amorphous SiO2/HfO2 gate stack with 75% Nb–25% P oxide dipole layer / ML-r²SCAN (remark: a learned potential made the glass; this method failed a lab check; the HfO2 is largely crystalline) / V_t shift: -0.325 V
Ag0.36Te0.25Se0.39 glass / ML-r2SCAN+rVV10 (remark: a learned potential made the glass) / mass density ρ_m: 6.70 g cm⁻³
half-Heusler PbNiHf, (111)-oriented surface / ML-r2SCAN+rVV10 / ionization energy: 4.20 eV
Zr3Ru gate on a-Al2O3 / ML-r²SCAN (remark: a learned potential made the glass) / unrelaxed work of adhesion: 3.35 J/m^2
Pd3Ni2 [P63/mmc, #194], (0001)-oriented surface / an ML model of the study of adsorption in HSE06+D4 (starting from r2SCAN's structures) / HSE06+D4 adsorption energy of hydrogen: -0.54 eV
Sc3GeTe2 [Immm, #71], (001)-oriented surface / ML-r²SCAN / E_surf: 0.54 J/m^2
Al0.6875In0.3125P/Mg0.5625Zn0.4375S heterojunction (substrate: InAs0.625P0.375(110)) / ML-HSE06+SOC (remark: this method failed a lab check) / conduction band offset E_c(second layer) − E_c(first layer): 0.12 eV
P63mc CdSe(11-20) on F-43m SiC(110) / ML-r2SCAN+rVV10 (remark: this method failed a lab check) / W_sep: 1.26 J/m^2
Ti0.49Zr0.38Nb0.13O2.06 glass / ML-r2SCAN+rVV10 (remark: a learned potential made the glass) / energy of formation from the elements: -3.38 eV/atom
CdMgTe2 [R3m, #160], (11-20)-oriented surface, from the bulk band edges / ML-r2SCAN+rVV10 / ionization energy: 5.77 eV
Si–Se glass (40 at.% Si and 60 at.% Se) / ML-HSE06 (remark: a learned potential made the glass) / estimated energy gap excluding band tails: 2.82 eV
Mg25SnSe27 [Cm] / ML-HSE06 / estimated energy gap: 1.62 eV
CoSi (cobalt monosilicide) [P213, #198], (100)-oriented surface / ML-r²SCAN / workfunction: 4.57 eV
CdMnI4 [C2/m] / ML-HSE06 / estimated energy gap: 2.96 eV
Y3Mg3RhCo2 [P-62m] / ML-r²SCAN / shear modulus μ: 31.3 GPa
NbNi3 on top of CdSe (000-1) / ML-r2SCAN with HSE06 band edges (remark: this method failed a lab check) / Φ_Bn: 0.23 eV